Output of a DFT surrogate for possibly hypothetical materials.

Mg₁₅Cu₂Si₁₂Sn₃ (C2/m, monoclinic) / ML-r2SCAN / ħω_p 3.16 eV
BaHoIn3Pt4Au (P21/m) / ML-r2SCAN / ħω_p 3.94 eV
PdSbTe₄ (C2/m, monoclinic) / ML-r2SCAN+rVV10 / ħω_p 5.27 eV
LaCoGa (Pnma, orthorhombic) / ML-r2SCAN / ħω_p 1.91 eV
LaRu4P2 (P42/mnm) / ML-r2SCAN / ħω_p 3.19 eV
Hf₂Zr₃Al₃ (P6₃/mcm, hexagonal) / ML-r2SCAN, from the Fermi surface / mean plasma energy ħω_p 2.42 eV
Y₂Au₃Al₆ (P-62m, hexagonal) / ML-r2SCAN / ħω_p 3.93 eV
In₂Si₃Ni₉Bi₄ (Cm, monoclinic) / ML-r2SCAN / ħω_p 3.76 eV